At the ML-r²SCAN+rVV10 with HSE06 band edges level, a film of C2/c Ta$_{2}$O$_{5}$(111) on Ima2 Sr$_{2}$In$_{2}$O$_{5}$(100) shows a valence band lineup (film measured from the substrate) of -1.99 eV. At the ML-r2SCAN level, a (311)-oriented Ba$_{2}$AuAs$_{3}$ surface (Fmmm, no. 69) shows an E$_{vac}$ − E$_{F}$ of 3.36 eV. According to ML-r²SCAN+U+rVV10 and HSE06, VCl3 (P-1) has a static ε$_{r}$ of 5.77. At the ML-r2SCAN level, a (100)-oriented Sc$_{5}$Pd$_{4}$Zn surface (P4/mmm, no. 123) shows an E$_{vac}$ − E$_{F}$ of 3.76 eV. At the ML-r2SCAN level, Zr$_{3}$Sc$_{8}$NbN$_{11}$ (Amm2, no. 38) shows an ω$_{p}$ of 3.89 eV. According to ML-r²SCAN+rVV10 with HSE06 band edges, In(001)/single-layer GeS (remark: this method failed a lab check) has an n-SBH of 0.85 eV. At the ML-r2SCAN level, Cd1 Cu2 Ge1 S3 Se1 (Cm, No. 8) shows a bulk modulus B of 74 GPa. According to ML-r²SCAN and r²SCAN+rVV10, CaAl$_{2}$Se$_{4}$ (P4/nbm, no. 125) has a static ε$_{r}$ of 10.5.